These calculated values have been blurred a little, so none is exact

{"formula": "bixbyite yttrium oxide", "case": "interstitial carbon diffusion, q = +4", "xc": "approximate hybrid DFT (HSE06)", "3D migration energy barrier E_m [eV]": 2.13}
{"formula": "α-quartz silica", "case": "interstitial magnesium diffusion, q = +2", "xc": "approximate DFT (r2SCAN)", "E_mig along [0 0 1] [eV]": 0.08}
{"formula": "zircon-type ZrSiO4", "case": "interstitial magnesium diffusion, q = +2", "xc": "approximate DFT (r2SCAN)", "E_mig along [0 0 1] [eV]": 0.11}
{"formula": "zinc selenide (ZnSe)", "case": "diffusion of selenium-site chlorine via selenium vacancies, q = +1", "xc": "approximate hybrid DFT (HSE06)", "3D migration energy barrier E_m [eV]": 2.13}
{"formula": "MgO", "sg": "Fm-3m", "case": "Br migration by the interstitial mechanism, rock-salt, charge +1", "xc": "approximate DFT (r2SCAN)", "remark": "The lowest form's or the saddle's largest moves, in the smaller cell and then in HSE06, add up to over 0.8 Å, so HSE06's value is less sure", "3D migration energy barrier E_m [eV]": 1.95}
{"formula": "tetragonal tin monoxide", "case": "interstitial vanadium diffusion, q = +3", "xc": "approximate DFT (r2SCAN)", "remark": "The search reached its limit of time before it had tried every likely hop, so a lower path is likelier than usual; r2SCAN's barrier changed by +0.93 eV from the smaller supercell to the larger, so it may not be converged in the cell's size; The lowest form's or the saddle's largest moves, in the smaller cell and then in HSE06, add up to over 0.8 Å, so HSE06's value is less sure", "migration energy in the (0 0 1) plane [eV]": 2.2}
{"formula": "α-quartz germanium dioxide", "case": "interstitial phosphorus diffusion, q = +5", "xc": "approximate hybrid DFT (HSE06)", "E_mig along [0 0 1] [eV]": 2.37}
{"formula": "La2O3", "sg": "P-3m1", "case": "Mn migration by the interstitial mechanism, hexagonal, charge +3, unpaired electrons: 4", "xc": "approximate hybrid DFT (HSE06)", "remark": "The lowest form's or the saddle's largest moves, in the smaller cell and then in HSE06, add up to over 0.8 Å, so HSE06's value is less sure", "migration energy in the (0 0 1) plane [eV]": 1.13}
{"formula": "wurtzite beryllium oxide", "case": "diffusion of beryllium-site gallium via beryllium vacancies, q = -1", "xc": "approximate DFT (r2SCAN)", "migration energy in the (0 0 1) plane [eV]": 1.7}
{"formula": "bulk 2H-tungsten disulfide", "case": "interstitial vanadium diffusion, q = +2, unpaired electrons: 3", "xc": "approximate hybrid DFT (HSE06)", "remark": "r2SCAN's barrier changed by -0.15 eV from the smaller supercell to the larger, so it may not be converged in the cell's size", "migration energy in the (0 0 1) plane [eV]": 1.41}
{"formula": "zinc blende boron nitride", "case": "interstitial gallium diffusion, q = +1", "xc": "approximate hybrid DFT (HSE06)", "3D migration energy barrier E_m [eV]": 5.29}
{"formula": "diamond-cubic carbon", "case": "interstitial arsenic diffusion, q = +1, unpaired electrons: 2", "xc": "approximate hybrid DFT (HSE06)", "remark": "If the spin changes on the way, to 0 unpaired electrons, the barrier in r2SCAN could be as low as 7.98 eV; If the spin changes on the way, to 0 unpaired electrons, the barrier in HSE06 could be as low as 7.86 eV", "3D migration energy barrier E_m [eV]": 8.23}
{"formula": "monoclinic zirconia", "case": "interstitial tin diffusion, q = +4", "xc": "approximate hybrid DFT (HSE06)", "E_mig along [1 0 1] [eV]": 2.57}
{"formula": "bulk 2H-molybdenum disulfide", "case": "diffusion of sulfur-site selenium via sulfur vacancies, q = 0", "xc": "approximate hybrid DFT (HSE06)", "remark": "At the highest saddle the closed shell isn't the lowest electronic state; If the spin changes on the way, to 2 unpaired electrons, the barrier in r2SCAN could be as low as 2.49 eV; If the spin changes on the way, to 2 unpaired electrons, the barrier in HSE06 could be as low as 2.41 eV", "migration energy in the (0 0 1) plane [eV]": 3.05}
{"formula": "SrTiO3", "sg": "I4/mcm", "case": "F migration by the vacancy mechanism, tetragonal, on O's site, paired with a vacancy of O, charge +3", "xc": "approximate hybrid DFT (HSE06)", "remark": "The guest and the vacancy have formal charges of one sign, so they may repel, and be kept together only by the definition", "3D migration energy barrier E_m [eV]": 0.4}
{"formula": "zinc blende boron arsenide", "case": "interstitial chromium diffusion, q = 0", "xc": "approximate hybrid DFT (HSE06)", "remark": "At the highest saddle the closed shell isn't the lowest electronic state; If the spin changes on the way, to 4 unpaired electrons, the barrier in r2SCAN could be as low as 1.86 eV; If the spin changes on the way, to 4 unpaired electrons, the barrier in HSE06 could be as low as 1.51 eV; If the spin changes on the way, to 2 unpaired electrons, the barrier in r2SCAN in the smaller cell could be as low as 2.58 eV", "3D migration energy barrier E_m [eV]": 3.88}